According to ML-DFT (r2SCAN), a TiMoMn2(110) slab [No. 225] has a surface energy γ of 2.9 J/m^2.